Calculated results with some random noise added

Q: What does approximate HSE give for the Vac_{W}–O_{S} center in tungstenite (WS2) (P63/mmc) (remark: O_S–v_W(-3) may not be converged; v_W(-3) may not be converged)?
A: The Eb for (O_{S}-Vac_{W}) (q = -3) from O_{S} (q = 0) + Vac_{W} (q = -3) (positive means attraction) is 0.5 eV.

Q: What does approximate HSE give for La on Zr's site next to Y on Zr's site in HfZrO4 (Pc) (an ordered alloy) (remark: the host may rearrange around La_Zr–Y_Zr(+1); the host may rearrange around La_Zr(+1))?
A: The Eb for (La_{Zr}-Y_{Zr}) (q = +1) from La_{Zr} (q = +1) + Y_{Zr} (q = 0) (positive means attraction) is 0.46 eV.

Task: estimate the approximate HSE result for the N_{O}–Mo_{In} center in bixbyite In2O3 (remark: the host may rearrange around Mo_In–N_O(+7); Mo_In–N_O(+7) may not be converged).
Answer: Eb for (Mo_{In}-N_{O}) (q = +7) from Mo_{In} (q = +3) + N_{O} (q = +4) (positive means attraction) -3.5 eV

Q: What does approximate HSE give for the Ga_{Ge}–Al_{Ge} center in rutile GeO2?
A: The Eb for (Al_{Ge}-Ga_{Ge}) (q = -1) from Al_{Ge} (q = 0) + Ga_{Ge} (q = -1) (positive means attraction) is -0.01 eV.

Q: What does approximate HSE give for the Vac_{Cd}–Cl_{Te} center in cadmium telluride (CdTe)?
A: The Eb for (Cl_{Te}-Vac_{Cd}) (q = -1) from Cl_{Te} (q = +1) + Vac_{Cd} (q = -2) (positive means attraction) is 1.06 eV.

Q: What does approximate HSE give for the Si_{As}–Ga_{As} center in gallium arsenide (GaAs)?
A: The Eb for neutral pair from neutral constituents (positive means attraction) is 0.34 eV.

Task: estimate the approximate HSE result for the Nb_{Ti}–Al_{Ti} center in rutile (TiO2) (remark: sensitive to the host's soft mode).
Answer: Eb for Fermi energy at mid-gap (positive means attraction) 0.04 eV

Q: What does approximate HSE give for the Si_{Ga}–Li_{Ga} center in beta-Ga2O3 (C2/m)?
A: The Eb for Fermi energy at mid-gap (positive means attraction) is 1.15 eV.

Q: What does approximate HSE give for the H_{i}–S_{N} center in zincblende BN?
A: The Eb for (S_{N}-H_{i}) (q = 0) from S_{N} (q = +1) + H_{i} (q = -1) (positive means attraction) is 1.52 eV.

Task: estimate the approximate HSE result for Mg on Al's site next to Si on Al's site in theta-Al2O3 (C2/m).
Answer: Eb for neutral pair from neutral constituents (positive means attraction) 6.01 eV

Task: estimate the approximate HSE result for the P_{Si}–Bi_{Si} center in Si.
Answer: Eb for Fermi energy at mid-gap (positive means attraction) -0.46 eV

Task: estimate the approximate HSE result for the Vac_{C}–Mg_{C} center in cubic diamond (C).
Answer: Eb for (Mg_{C}-Vac_{C}) (q = +1) from Mg_{C} (q = +1) + Vac_{C} (q = 0) (positive means attraction) 7.85 eV

Task: estimate the approximate HSE result for the Li_{i}–Ba_{Hf} center in m-HfO2.
Answer: Eb for (Ba_{Hf}-Li_{i}) (q = -1) from Ba_{Hf} (q = -2) + Li_{i} (q = +1) (positive means attraction) 1.06 eV

Task: estimate the approximate HSE result for the O_{i}–Ga_{Si} center in zincblende Si0.5Ge0.5 (F-43m) (an ordered alloy).
Answer: Eb for (Ga_{Si}-O_{i}) (q = -1) from Ga_{Si} (q = -1) + O_{i} (q = 0) (positive means attraction) 0.22 eV

Task: estimate the approximate HSE result for the S_{O}–Li_{Zn} center in zinc oxide (ZnO) (remark: Li_Zn probably holds its hole too weakly here).
Answer: Eb for (Li_{Zn}-S_{O}) (q = -1) from Li_{Zn} (q = -1) + S_{O} (q = 0) (positive means attraction) 0.09 eV

Q: What does approximate HSE give for the Mg_{Si}–Al_{Si} center in beta-Si3N4 (P63/m) (remark: the host may rearrange around Al_Si–Mg_Si(+1))?
A: The Eb for (Al_{Si}-Mg_{Si}) (q = +1) from Al_{Si} (q = 0) + Mg_{Si} (q = 0) + h⁺ (positive means attraction) is 0.63 eV.

Task: estimate the approximate HSE result for the Vac_{Al}–Hf_{Al} center in rhombohedral LaAlO3.
Answer: Eb for Fermi energy at the conduction band edge (positive means attraction) -0.08 eV

Task: estimate the approximate HSE result for the H_{i}–Mg_{Si} center in alpha-quartz SiO2.
Answer: Eb for (Mg_{Si}-H_{i}) (q = -1) from Mg_{Si} (q = -2) + H_{i} (q = +1) (positive means attraction) 3.87 eV

Task: estimate the approximate HSE result for the Na_{Zn}–Ag_{Zn} center in zincblende ZnS (F-43m).
Answer: Eb for (Ag_{Zn}-Na_{Zn}) (q = 0) from Ag_{Zn} (q = +1) + Na_{Zn} (q = -1) (positive means attraction) 0.95 eV

Task: estimate the approximate HSE result for Na on Sn's site next to a vacancy of O in alpha-SnO (P4/nmm).
Answer: Eb for (Na_{Sn}-Vac_{O}) (q = +1) from Na_{Sn} (q = -1) + Vac_{O} (q = +2) (positive means attraction) 0.21 eV

Task: estimate the approximate HSE result for the Mg_{Si}–Mg_{Si} center in 4H-SiC (remark: Mg_Si–Mg_Si(-4) may not be converged; Mg_Si–Mg_Si can rearrange into a lower defect).
Answer: Eb for (Mg_{Si}-Mg_{Si}) (q = -4) from Mg_{Si} (q = -2) + Mg_{Si} (q = -2) (positive means attraction) -1.68 eV

Task: estimate the approximate HSE result for the F_{O}–F_{O} center in indium gallium zinc oxide (InGaZnO4) (P2/m) (an ordered alloy).
Answer: Eb for Fermi energy at the valence band edge (positive means attraction) -0.18 eV

Task: estimate the approximate HSE result for the N_{O}–Ga_{Zr} center in monoclinic ZrO2.
Answer: Eb for (Ga_{Zr}-N_{O}) (q = +3) from Ga_{Zr} (q = -1) + N_{O} (q = +4) (positive means attraction) 2.31 eV

Task: estimate the approximate HSE result for the Si_{Ga}–Ca_{Ga} center in gallium nitride (GaN).
Answer: Eb for (Ca_{Ga}-Si_{Ga}) (q = +1) from Ca_{Ga} (q = 0) + Si_{Ga} (q = +1) (positive means attraction) 0.43 eV